Machine-learning estimates, not calculations

surrogate r2SCAN+rVV10 run on molybdenum dioxide (100) (P4_2/mnm)/MgO2H2(0001) (P-3m1) interface (remark: this method failed a lab check: work of separation) finished: work of separation = 0.55 J/m²
surrogate r2SCAN+rVV10 run on cobalt disilicide (110) (Fm-3m)/LaRh2(110) (Fd-3m) interface finished: work of separation = 3.8 J/m²
surrogate r2SCAN+rVV10 run on SrCeN2(10-14) (R-3m)/Ca4P2O(001) (I4/mmm) interface finished: work of separation = 0.87 J/m²
surrogate r2SCAN+rVV10 run on YGa2(0001) (P6/mmm)/gallium arsenide (111)B (F-43m) interface (remark: this method failed a lab check: work of separation) finished: work of separation = 3.11 J/m²